- MgSnAsP (Cc): ML-evGW0 estimated band gap 1.9 eV
- C16H12N4O22Rb2U (P-1): ML-HSE06 estimated band gap 3.6 eV
- RbCr2SnAuF14 (C2): ML-HSE06 electronic contribution to the dielectric constant 2.4
- YPd12Fe3 (P4/mmm): ML-r2SCAN formation enthalpy -0.3 eV per atom